Estimates for ideal, clean interfaces

Al(111) grown on MoN(11-20); surrogate r2SCAN+rVV10; ideal work of separation (W_sep): 3.2 J m⁻²
Pd2B(110) grown on Ir(111); surrogate r2SCAN+rVV10; ideal work of separation (W_sep): 3.45 J m⁻²
Sr(111) deposited on Mo-terminated MoB2(0001); surrogate r2SCAN+rVV10 (remark: this method has passed no lab check, and failed one on pairs that react); separation work: 2.06 J m⁻²
V(110) deposited on IrO2(100); surrogate r2SCAN+rVV10 (remark: this method has passed no lab check, and failed one on pairs that react); separation work: 5.95 J m⁻²
LaAsTe(001) grown on La2O2Se(01-11); surrogate r2SCAN+rVV10; ideal work of separation (W_sep): 1.02 J m⁻²
Ta2Si(101) grown on Cu3PSe4(010); surrogate r2SCAN+rVV10 (remark: this method failed a lab check: work of separation); ideal work of separation (W_sep): 2.66 J m⁻²
TbTe(100) grown on Mg3Nb6O11(01-12); surrogate r2SCAN+rVV10 (remark: this method failed a lab check: work of separation); ideal work of separation (W_sep): 1.3 J m⁻²
Ho(10-10) grown on SrMg(100); surrogate r2SCAN+rVV10; ideal work of separation (W_sep): 1.72 J m⁻²
Rh2P(110) grown on Ca3GeO(121); surrogate r2SCAN+rVV10 (remark: this method failed a lab check: work of separation); ideal work of separation (W_sep): 1.94 J m⁻²
Mo2N(101) grown on Er2O2Se(0001); surrogate r2SCAN+rVV10 (remark: this method failed a lab check: work of separation); ideal work of separation (W_sep): 2.26 J m⁻²
PdGe(011) grown on PdSe(100); surrogate r2SCAN+rVV10 (remark: this method failed a lab check: work of separation); ideal work of separation (W_sep): 1.7 J m⁻²
LiO(10-12) grown on hexagonal MoTe2(0001); surrogate r2SCAN+rVV10; ideal work of separation (W_sep): 0.38 J m⁻²
HgIn(01-12) grown on RbTbS2(10-14); surrogate r2SCAN+rVV10 (remark: this method failed a lab check: work of separation); ideal work of separation (W_sep): 0.61 J m⁻²
Fm-3m ZrC(100) on Fm-3m ScSb(100); surrogate r2SCAN+rVV10; ideal work of separation (W_sep): 1.06 J m⁻²
P42/mnm RuO2(101) on Im-3m Ta(110); surrogate r2SCAN+rVV10; ideal work of separation (W_sep): 5.43 J m⁻²
Pm-3m NdZn(111) on P6/mmm TaB2(10-11); surrogate r2SCAN+rVV10; ideal work of separation (W_sep): 2.63 J m⁻²